Surrogate-model predictions

* diamond-cubic Ge in Fd-3m, Te on Ge's site next to interstitial Ni: estimated HSE06 hybrid DFT (remark: shallow levels aren't counted) transition level above valence band (+2/+1) 0.68 eV
* diamond cubic Si in Fd-3m, Se on Si's site next to interstitial Cr: surrogate HSE06 hybrid DFT (remark: shallow levels aren't counted) transition level above valence band (+1/0) 1.03 eV
* 2H-WS2 in No. 194, substitutional silicon impurity at the tungsten site complexed with a substitutional magnesium impurity at the tungsten site: ML-HSE06 hybrid DFT (remark: shallow levels aren't counted) transition level above valence band (0/-1) 0.36 eV
* A-type La2O3, substitutional zirconium impurity at the lanthanum site complexed with a substitutional zinc impurity at the lanthanum site: ML-estimated HSE06 hybrid DFT (remark: shallow levels aren't counted) transition level above valence band (0/-2) 4.76 eV
* α-Al2O3, substitutional niobium impurity at the aluminum site complexed with a substitutional lithium impurity at the aluminum site: ML-predicted HSE06 hybrid DFT (remark: shallow levels aren't counted) transition level above valence band (0/-1) 4.72 eV
* 2H-MoS2 in P63/mmc, Mn on Mo's site next to Sn on Mo's site: ML-HSE06 hybrid DFT (remark: shallow levels aren't counted) transition level above valence band (-1/-2) 1.21 eV
* beta-Ga2O3, substitutional nitrogen impurity at the oxygen site complexed with a substitutional arsenic impurity at the oxygen site: ML-HSE06 hybrid DFT (remark: shallow levels aren't counted) transition level above valence band (0/-2) 3.43 eV
* monoclinic HfO2 in No. 14, copper interstitial defect complexed with the hafnium vacancy: ML-estimated HSE06 hybrid DFT (remark: shallow levels aren't counted) transition level above valence band (-2/-3) 3.59 eV
* monoclinic ZrO2, zirconium vacancy complexed with a substitutional beryllium impurity at the zirconium site: estimated HSE06 hybrid DFT (remark: shallow levels aren't counted) transition level above valence band (-2/-4) 2.22 eV
* ZnO, vanadium interstitial defect complexed with a substitutional gallium impurity at the oxygen site: ML-HSE06 hybrid DFT (remark: shallow levels aren't counted) transition level above valence band (+6/+4) 0.03 eV
* β-Si3N4 in No. 176, sodium interstitial defect complexed with an iron interstitial defect: surrogate HSE06 hybrid DFT (remark: shallow levels aren't counted) transition level above valence band (+1/-1) 4.4 eV
* low quartz (SiO2), oxygen vacancy complexed with a substitutional tin impurity at the silicon site: ML-HSE06 hybrid DFT (remark: shallow levels aren't counted) transition level above valence band (-1/-2) 7.49 eV
* GaAs, copper interstitial defect complexed with a substitutional tantalum impurity at the gallium site: ML-estimated HSE06 hybrid DFT (remark: shallow levels aren't counted) transition level above valence band (+2/+1) 0.49 eV
* HfZrO4 in No. 7, substitutional tellurium impurity at the oxygen site complexed with a substitutional barium impurity at the hafnium site, compositionally ordered alloy: ML-estimated HSE06 hybrid DFT (remark: shallow levels aren't counted) transition level above valence band (+4/+2) 1.46 eV
* h-BN in P63/mmc, Cl on N's site next to Ga on B's site: estimated HSE06 hybrid DFT (remark: shallow levels aren't counted) transition level above valence band (+2/+1) 2.29 eV
* 4H-SiC, substitutional magnesium impurity at the silicon site complexed with a substitutional fluorine impurity at the carbon site: estimated HSE06 hybrid DFT (remark: shallow levels aren't counted) transition level above valence band (0/-1) 1.88 eV
* InP, substitutional arsenic impurity at the indium site complexed with a substitutional arsenic impurity at the indium site: estimated HSE06 hybrid DFT (remark: shallow levels aren't counted) transition level above valence band (+1/0) 0.91 eV
* sinoite (Si2N2O), iron interstitial defect complexed with a substitutional phosphorus impurity at the silicon site: estimated HSE06 hybrid DFT (remark: shallow levels aren't counted) transition level above valence band (+1/-1) 4.2 eV
* GaN, substitutional titanium impurity at the gallium site complexed with a substitutional lithium impurity at the gallium site: ML-predicted HSE06 hybrid DFT (remark: shallow levels aren't counted) transition level above valence band (0/-1) 0.71 eV
* fluorite CaF2, beryllium interstitial defect complexed with a substitutional sodium impurity at the calcium site: ML-estimated HSE06 hybrid DFT (remark: shallow levels aren't counted) transition level above valence band (+1/-1) 7.26 eV
* cubic Y2O3, lithium interstitial defect complexed with a substitutional niobium impurity at the yttrium site: ML-HSE06 hybrid DFT (remark: shallow levels aren't counted) transition level above valence band (+3/+2) 3.28 eV
* InGaZnO4 in No. 10, substitutional tungsten impurity at the indium site complexed with a substitutional silver impurity at the zinc site, compositionally ordered alloy: ML-predicted HSE06 hybrid DFT (remark: shallow levels aren't counted) transition level above valence band (+3/+2) 0.06 eV
* hafnon (HfSiO4), copper interstitial defect complexed with a substitutional phosphorus impurity at the hafnium site: ML-estimated HSE06 hybrid DFT (remark: shallow levels aren't counted) transition level above valence band (+4/+3) 0.16 eV
* wurtzite BeO in P63mc, Y on Be's site next to interstitial F: ML-predicted HSE06 hybrid DFT (remark: shallow levels aren't counted) transition level above valence band (+2/+1) 0.46 eV